Every entry in this file is a machine-learned estimate of what the listed functional would return, not a calculated or measured result. Some random noise has been added.

The predicted binding energy (positive if they attract) (between neutral defects) for Au on Ge's site next to interstitial Ru in zinc-blende SiGe (F-43m, an ordered alloy), using ML-DFT-HSE06, is 1.15 eV.
For reference, the ML-DFT-HSE06 binding energy (> 0 is attractive) for neutral defects for a nearest-neighbor In_Si–Ru_i pair in zinc-blende GeSi (modeled as an ordered alloy) is 1.4 eV.
The value we adopt for the ML-DFT-HSE06 interstitial trapping energy of the defect in diamond-cubic Ge (Fd-3m) made by adding the Nb_i defect to a vacancy decorated with four Si on adjacent substitutional sites (remark: all defects neutral) is about 3.5 eV.
ML-DFT-HSE06 | a vacancy with one Zn on neighbouring lattice sites in Si with the zirconium interstitial attached (remark: all defects neutral) | binding energy of the added interstitial | 3.6 eV
With ML-DFT-HSE06, the pair binding energy for neutral defects (positive means attraction) for a complex of an interstitial H atom and a substitutional Fe impurity at the Ge site (H_i–Fe_Ge) in zincblende GeSi (No. 216, ordered alloy) is 2.1 eV.
In the case of the silver–silver complex (Ag_Ge–Ag_Ge) in Ge, the binding energy (positive if they attract) (between neutral defects) from ML-DFT-HSE06 is 0.9 eV.
With ML-DFT-HSE06, the total binding energy (energy released on assembling the neutral cluster from isolated neutral defects) for a cluster of two As and two Ga substituted next to a vacancy in diamond cubic Si (Fd-3m) is 5.8 eV.
At the ML-DFT-HSE06 level, the binding energy (positive if they attract) (between neutral defects) for Mo on Ge's site next to Pt on Ge's site in diamond-cubic Ge (Fd-3m) is 0.79 eV.
Within ML-DFT-HSE06, the pairing energy for neutral defects (positive means attraction) for a defect pair of lithium on the germanium site and vanadium on the germanium site in zinc-blende SiGe (F-43m, ordered alloy) comes to 1.9 eV.
Estimated interstitial trapping energy for the complex formed when an interstitial lithium atom joins the P3V complex in Si (remark: all defects neutral) (ML-DFT-HSE06): about 2.7 eV.
The value we adopt for the ML-DFT-HSE06 interstitial detachment energy (cost of moving the added interstitial far from the cluster, all species neutral) of an extra gold atom between lattice sites trapped by a vacancy with four Al on neighbouring lattice sites in diamond cubic silicon is 4.0 eV.
If ML-DFT-HSE06 is used for a Ga–Bi defect pair (GaGe–BiGe) in zinc-blende SiGe (an ordered alloy), the resulting binding energy (positive if they attract) (between neutral defects) is about 1.5 eV.
Estimated interstitial trapping energy (energy before capture minus energy after, neutral charge states throughout) for a cluster of three Se substituted next to a vacancy in elemental silicon-I after capturing a single hydrogen interstitial (ML-DFT-HSE06): about 2.9 eV.
The ML-DFT-HSE06 binding energy Eb for neutral defects (positive means attraction) for the (C_{i}–Zr_{Ge}) defect complex in zinc blende SiGe (modeled as an ordered alloy) is 2.5 eV.
Here the complex binding energy (isolated defects minus complex) for neutral defects for Pt on Si's site next to interstitial Al in zinc-blende SiGe (F-43m, an ordered alloy) is given by ML-DFT-HSE06 as 2.1 eV.
ML-DFT-HSE06 predicts the trap binding energy (last interstitial only, all species neutral, positive if trapped) for the vacancy-centred Te4V cluster in diamond cubic Si (Fd-3m) after capturing interstitial sodium to be about 0.8 eV.
The entry for the Cl_i-Sr_Si associate in diamond cubic Si records the ML-DFT-HSE06 E_bind (neutral pair from neutral constituents, isolated defects minus complex) as about 2.5 eV.
